{"compound": "C24H27NO6", "space_group": "P1", "method": "ML-r²SCAN+SOC", "electronic band gap at the r2SCAN+SOC level [eV]": 3.29}
{"compound": "Zr5In4Ga", "space_group": "P4/mmm", "method": "ML-r2SCAN", "bandwidth of hyperbolic dispersion [eV]": 0.000}
{"compound": "cesium hexafluorostannate(IV) (Cs2SnF6)", "space_group": "P-3m1", "method": "ML-r²SCAN+U", "predicted SOC-corrected band gap [eV]": 6.54}
{"compound": "Sc3Ti9Au4", "space_group": "Cmc21", "method": "ML-r2SCAN", "Im ε_inter at ħω = 0.75 eV": 50.2}
{"compound": "Li8AgSn7F39", "space_group": "I4122", "method": "ML-r2SCAN", "predicted minimum direct energy gap [eV]": 1.58}
{"compound": "Sr2MnRh4As3", "space_group": "P-4m2", "method": "ML-r2SCAN", "transverse speed of sound [km s⁻¹]": 2.46}
{"compound": "olivine-type lithium cobalt(II) phosphate", "method": "ML-r²SCAN+U+rVV10 shifted to the HSE06 gap", "photon energy at which the direct absorption coefficient reaches 1 μm⁻¹ [eV]": 5.02}
{"compound": "Bi2Te4O11", "space_group": "P21/c", "system": "aluminum on the bismuth site, in the growth that favours it most", "method": "ML-r²SCAN with HSE06 band edges", "remark": "further charges may be stable", "formation energy at the VBM for charge state -1 [eV]": 5.03}
{"compound": "Y3Mg3Ag2Zn", "space_group": "P-62m", "method": "ML-r2SCAN", "longitudinal wave speed cL [km s⁻¹]": 4.28}
{"compound": "InSe2", "space_group": "C2/m", "method": "ML-r²SCAN+rVV10 and r²SCAN", "e⁻ polaron eff. mass [m_e]": 0.179}
{"compound": "KLi2P", "space_group": "Pmmn", "method": "ML-r²SCAN+rVV10", "density of states effective mass for electrons [m_e]": 0.32}
{"compound": "cesium monosilicide (CsSi)", "space_group": "I41/acd", "method": "ML-r2SCAN", "c-axis hole effective mass [m_e]": 1.55}